Surrogate-model predictions

[surrogate r2SCAN+rVV10] Pb(111) on S-ended Ti2SC(0001) (211 MAX structure) (remark: this method has passed no lab check, and failed one on pairs that react): work of separation W_sep = 0.9 J m⁻²